Estimated by a model fitted to DFT

Calculations on oxygen-site arsenic next to aluminum-site titanium in α-alumina with ML-predicted HSE06 hybrid DFT yield a pair binding energy for (As_{O}-Ti_{Al}) (q = +2) formed from As_{O} (q = +1) + Ti_{Al} (q = +1) (> 0 is attractive) of 0.17 eV.

With ML-HSE06 hybrid DFT, we obtain for oxygen-site selenium next to hafnium-site tin in ferroelectric orthorhombic hafnium oxide a pair binding energy for (Se_{O}-Sn_{Hf}) (q = +8) formed from Se_{O} (q = +8) + Sn_{Hf} (q = 0) (> 0 is attractive) of 0.18 eV.

Calculations on Si on Ga's site next to a vacancy of In in InGaZnO4 (P2/m) (an ordered alloy) with ML-HSE06 hybrid DFT yield a pair binding energy for (Si_{Ga}-V_{In}) (q = -2) formed from Si_{Ga} (q = +1) + V_{In} (q = -3) (> 0 is attractive) of 1.06 eV.

With surrogate HSE06 hybrid DFT, we obtain for Be on Ge's site next to In on Ge's site in rutile GeO2 (P42/mnm) a pair binding energy for (Be_{Ge}-In_{Ge}) (q = +1) formed from Be_{Ge} (q = +1) + In_{Ge} (q = 0) (> 0 is attractive) of 1.06 eV.

With ML-predicted HSE06 hybrid DFT, we obtain for gallium-site boron next to gallium-site hafnium in GaAs (gallium arsenide) a pair binding energy for Fermi energy at mid-gap (> 0 is attractive) of 0.03 eV.

Calculations on a substitutional aluminum dopant next to sodium in an interstitial position in Ge (germanium) with ML-HSE06 hybrid DFT yield a pair binding energy for Fermi energy at the valence band edge (> 0 is attractive) of 0.38 eV.

With surrogate HSE06 hybrid DFT, we obtain for gallium-site cadmium next to gallium-site tin in beta-gallium oxide (C2/m) a pair binding energy for (Cd_{Ga}-Sn_{Ga}) (q = +1) formed from Cd_{Ga} (q = 0) + Sn_{Ga} (q = +1) (> 0 is attractive) of 0.1 eV.

Calculations on a substitutional boron dopant next to a substitutional gallium dopant in diamond (carbon) with ML-estimated HSE06 hybrid DFT yield a pair binding energy for (B_{C}-Ga_{C}) (q = 0) formed from B_{C} (q = -1) + Ga_{C} (q = +1) (> 0 is attractive) of 2.36 eV.

With surrogate HSE06 hybrid DFT, we obtain for oxygen-site fluorine next to copper in an interstitial position in α-quartz silica (P3221) a pair binding energy for Fermi energy at the valence band edge (> 0 is attractive) of -1.83 eV.

Calculations on silicon-site silver next to silicon-site titanium in 4H-silicon carbide (P63mc) with ML-predicted HSE06 hybrid DFT yield a pair binding energy for (Ag_{Si}-Ti_{Si}) (q = -3) formed from Ag_{Si} (q = -3) + Ti_{Si} (q = 0) (> 0 is attractive) of 0.27 eV.

Calculations on iron in an interstitial position next to sodium in an interstitial position in Si (silicon) with ML-estimated HSE06 hybrid DFT yield a pair binding energy for (Fe_{i}-Na_{i}) (q = +2) formed from Fe_{i} (q = +1) + Na_{i} (q = +1) (> 0 is attractive) of -0.25 eV.

With estimated HSE06 hybrid DFT, we obtain for Sc on Ga's site next to interstitial C in wurtzite GaN (P63mc) a pair binding energy for (Sc_{Ga}-C_{i}) (q = 0) formed from Sc_{Ga} (q = 0) + C_{i} (q = 0) (> 0 is attractive) of 0.48 eV.

Calculations on a nitrogen vacancy next to manganese in an interstitial position in AlN (aluminum nitride) with ML-estimated HSE06 hybrid DFT yield a pair binding energy for (V_{N}-Mn_{i}) (q = -2) formed from V_{N} (q = -2) + Mn_{i} (q = 0) (> 0 is attractive) of 2.74 eV.

Calculations on zirconium-site beryllium next to zirconium-site beryllium in HfZrO4 (HZO) (Pc) (atomically ordered alloy) with ML-predicted HSE06 hybrid DFT yield a pair binding energy for (Be_{Zr}-Be_{Zr}) (q = -2) formed from Be_{Zr} (q = -1) + Be_{Zr} (q = -1) (> 0 is attractive) of 1.14 eV.

With ML-predicted HSE06 hybrid DFT, we obtain for phosphorus-site arsenic next to vanadium in an interstitial position in GaP (gallium phosphide) a pair binding energy for (As_{P}-vanadium_{i}) (q = 0) formed from As_{P} (q = 0) + vanadium_{i} (q = 0) (> 0 is attractive) of 0.21 eV.

Calculations on oxygen-site fluorine next to zirconium-site rhenium in monoclinic zirconia (P21/c) with ML-predicted HSE06 hybrid DFT yield a pair binding energy for (F_{O}-Re_{Zr}) (q = +3) formed from F_{O} (q = +1) + Re_{Zr} (q = +2) (> 0 is attractive) of -0.45 eV.